Estimates for ideal, clean interfaces

We ran ML-predicted r²SCAN+rVV10 on Fddd TiGe2(010) deposited on I4/mcm Zr2Ni(110) and found that its ideal work of separation is 3.87 J m⁻².

When F-43m TaRuSb(100) deposited on P4/nmm SrHBr(001) is calculated with ML-predicted r²SCAN+rVV10, the ideal work of separation is 0.69 J m⁻².

When Fm-3m ScSe(100) deposited on P-3m1 MgBr2(0001) is calculated with ML-predicted r²SCAN+rVV10 (remark: this method failed a lab check: work of separation), the ideal work of separation is 0.28 J m⁻².

We ran ML-predicted r²SCAN+rVV10 on Fm-3m YSb(100) deposited on I2_13 Hg3S2Cl2(100) (remark: this method failed a lab check: work of separation) and found that its ideal work of separation is 1.44 J m⁻².

When Pm-3m YPd3(111) deposited on P6_3/m Si3N4(10-10) is calculated with ML-predicted r²SCAN+rVV10 (remark: this method failed a lab check: work of separation), the ideal work of separation is 2.56 J m⁻².

When Pm-3n Nb3Te(100) on P-4m2 AlInP2(001) [zincblende (100)] is calculated with ML-predicted r²SCAN+rVV10 (remark: this method failed a lab check: work of separation), the ideal work of separation is 2.62 J m⁻².

We ran ML-predicted r²SCAN+rVV10 on Fm-3m HfN(100) on P-43m Cu3NbS4(110) (remark: this method failed a lab check: work of separation) and found that its ideal work of separation is 1.21 J m⁻².

We ran ML-predicted r²SCAN+rVV10 on I4/mmm WSi2(001) deposited on P-4m2 InGaSb2(100) [zincblende (110)] (remark: this method failed a lab check: work of separation) and found that its ideal work of separation is 1.36 J m⁻².

We ran ML-predicted r²SCAN+rVV10 on I4_1/amd Mo2N(100) deposited on P4/nmm LaCuOSe(100) (remark: this method failed a lab check: work of separation) and found that its ideal work of separation is 1.46 J m⁻².

When Au(001) on SrO-ended SrTiO3(001) (cubic perovskite structure) is calculated with ML-predicted r²SCAN+rVV10 (remark: this method failed a lab check: a work of adhesion's change between two substrates), the ideal work of separation is 0.85 J m⁻².

We ran ML-predicted r²SCAN+rVV10 on P6_3/mmc La(0001) deposited on P6_3/mmc V2AlC(10-10) and found that its ideal work of separation is 2.2 J m⁻².

We ran ML-predicted r²SCAN+rVV10 on P4/nmm HfSiS(001) deposited on Pm-3m K3AuO(110) (remark: this method failed a lab check: work of separation) and found that its ideal work of separation is 0.32 J m⁻².

We ran ML-predicted r²SCAN+rVV10 on P6/mmm ScB2(10-11) deposited on Imma BaPbO3(121) (remark: this method failed a lab check: work of separation) and found that its ideal work of separation is 5.71 J m⁻².

We ran ML-predicted r²SCAN+rVV10 on I4/mmm Sr4P2O(001) deposited on I-42d SiO2(100) and found that its ideal work of separation is 1.98 J m⁻².

We ran ML-predicted r²SCAN+rVV10 on AgMg(110)/Ta-terminated TaN(0001) (ε-TaN structure) (remark: this method has passed no lab check, and failed one on pairs that react) and found that its ideal work of separation is 3.62 J m⁻².

We ran ML-predicted r²SCAN+rVV10 on Fm-3m CaTe(100) deposited on Fm-3m CaSe(100) and found that its ideal work of separation is 0.33 J m⁻².